| compound | symmetry | case | method | remark | result |
|---|---|---|---|---|---|
| C2/m As2Te3(100) on I-42d CuGaSe2(101) | - | - | ML-r2SCAN+rVV10 with HSE06 band edges | - | valence offset (film less substrate) 0.14 eV |
| CoPd4Zn | Cmmm | (131) surface | ML-r2SCAN meta-GGA | - | surface energy 1.53 J/m² |
| amorphous hafnium aluminum zirconium oxide (Al/(Hf+Al+Zr) = 0.19, Zr/(Hf+Al+Zr) = 0.16) | - | - | ML-r2SCAN+rVV10 | a learned potential made the glass | Young's modulus 151 GPa |
| Al$_{2}$P$_{2}$Se$_{6}$ | #146 | - | ML-r2SCAN+rVV10 | - | hole mass 0.82 m_e |
| Pb$_{5}$Sr$_{2}$Ba$_{5}$S$_{12}$ | #87 | - | ML-r2SCAN meta-GGA | - | bulk modulus 46.6 GPa |
| AlNiV$_{2}$ | #123 | - | ML-r2SCAN meta-GGA | - | formation energy -0.30 eV per atom |
| 1L MoSi$_{2}$N$_{4}$ contacted by Sn(100) | - | - | ML-r2SCAN+rVV10 with HSE06 band edges | this method failed a lab check | electron barrier 0.44 eV |
| a-SiTiO$_{4}$ deposited on GaN | - | - | ML-r2SCAN with hybrid band edges | a learned potential made the glass; this method failed a lab check | electron barrier 1.61 eV |
| Cu$_{12}$FeSi$_{11}$B | #225 | - | ML-r2SCAN meta-GGA | - | predicted band gap 0.00 eV |
| Zr$_{2}$BiPO$_{8}$ | #12 | - | ML-r2SCAN+U | - | electron effective mass 1.08 electron masses |
| TiSi2Ge2PdO12 | P42nm | - | ML-r2SCAN and HSE06 | - | static dielectric constant 16.3 |
| Ti$_{7}$O$_{6}$N$_{3}$ | #162 | - | ML-r2SCAN meta-GGA | - | formation energy -2.68 eV per atom |